Machine-learning estimates, not calculations

formula & method & remark & result \\
\hline
film of fcc Ag (111) on tetragonal Ba$_{3}$SiO$_{5}$ (110) & surrogate r2SCAN+rVV10 & this method failed a lab check: work of separation & work of separation (WoS) 0.81 J m-2 \\
film of orthorhombic ScAlN$_{2}$ (110) [wurtzite (10-10)] on rhombohedral GaF$_{3}$ (10-14) & surrogate r2SCAN+rVV10 & - & work of separation (WoS) 2.75 J m-2 \\
film of hexagonal Co (10-11) on rhombohedral Sb (01-15) & surrogate r2SCAN+rVV10 & - & work of separation (WoS) 2.09 J m-2 \\
film of cubic HoTl (110) on rhombohedral NaTmS$_{2}$ (10-14) & surrogate r2SCAN+rVV10 & this method failed a lab check: work of separation & work of separation (WoS) 1.31 J m-2 \\
film of cubic HfC (100) on trigonal SrMg$_{2}$As$_{2}$ (0001) & surrogate r2SCAN+rVV10 & this method failed a lab check: work of separation & work of separation (WoS) 0.89 J m-2 \\
Cm AlGa3N4(010) [wurtzite (11-20)] on R-3m CdCN2(01-12) & surrogate r2SCAN+rVV10 & - & work of separation (WoS) 0.92 J m-2 \\
film of Mn5Si3-type Y$_{5}$Si$_{3}$ (0001) on rhombohedral Sb (0001) & surrogate r2SCAN+rVV10 & - & work of separation (WoS) 1.64 J m-2 \\
Im-3m Nb(111) on I41md NbAs(103) & surrogate r2SCAN+rVV10 & - & work of separation (WoS) 3.18 J m-2 \\
K (110) deposited on ZrC (110) & surrogate r2SCAN+rVV10 & this method has passed no lab check, and failed one on pairs that react & interfacial cleavage energy 0.97 J m-2 \\
Fm-3m HoS(100) on P42/mbc PdSe(001) & surrogate r2SCAN+rVV10 & this method failed a lab check: work of separation & work of separation (WoS) 1.66 J m-2 \\
film of D0a TaNi$_{3}$ (010) on antifluorite Na$_{2}$Te (110) & surrogate r2SCAN+rVV10 & this method failed a lab check: work of separation & work of separation (WoS) 1.4 J m-2 \\
film of monoclinic YTaO$_{4}$ (001) on trigonal GeO$_{2}$ (10-10) & surrogate r2SCAN+rVV10 & - & work of separation (WoS) 2.72 J m-2 \\
Ba (110) deposited on MgF$_{2}$ (101) & surrogate r2SCAN+rVV10 & this method failed a lab check: a work of adhesion's change between two substrates & interfacial cleavage energy 0.56 J m-2 \\
V (110) deposited on brookite-type TiO$_{2}$ (001) & surrogate r2SCAN+rVV10 & this method failed a lab check: a work of adhesion's change between two substrates & interfacial cleavage energy 2.86 J m-2 \\
film of L10 MnPt (001) on orthorhombic InS (100) & surrogate r2SCAN+rVV10 & this method failed a lab check: work of separation & work of separation (WoS) 2.38 J m-2 \\
film of cuprite Cu$_{2}$O (111) on cubic CuCl (110) & surrogate r2SCAN+rVV10 & - & work of separation (WoS) 0.89 J m-2 \\